Surrogate-model predictions

the emplectite BiCuS₂ (001)/orthorhombic CaH₂ (011) interface was studied in estimated r2SCAN+rVV10, where its W_sep equals 1.17 J m-2.

Within estimated r2SCAN+rVV10, Im-3m Nb(100) on I41/amd In2S3(001) (remark: this method failed a lab check: work of separation) is found to have a W_sep of 3.31 J m-2.

the monoclinic SrNb₂O₆ (010)/cubic InSb (110) interface was studied in estimated r2SCAN+rVV10, where its W_sep equals 0.5 J m-2.

Within estimated r2SCAN+rVV10, Im-3m Na(110) on P63/m Nb3Se4(10-10) is found to have a W_sep of 1.17 J m-2.

the hexagonal Zr₅Ge₃ (101̄0)/orthorhombic LaScO₃ (100) interface was studied in estimated r2SCAN+rVV10 (remark: this method failed a lab check: work of separation), where its W_sep equals 2.29 J m-2.

the tetragonal La₂O₂Te (101)/trigonal SrZn₂P₂ (0001) interface was studied in estimated r2SCAN+rVV10, where its W_sep equals 0.79 J m-2.

Within estimated r2SCAN+rVV10, Cmcm ZrSi2(021) on P63/mcm Zr5Al3C(10-10) is found to have a W_sep of 3.02 J m-2.

Within estimated r2SCAN+rVV10, the bcc W (100)/orthorhombic CaSO₄ (001) interface (remark: this method failed a lab check: work of separation) is found to have a W_sep of 0.81 J m-2.